Estimates for ideal, clean interfaces

With ML-predicted r²SCAN+rVV10, we obtain for Ba<sub>3</sub>SiO<sub>5</sub>(110)/CaBr<sub>2</sub>(010) a W<sub>sep</sub> of 0.82 J m-2.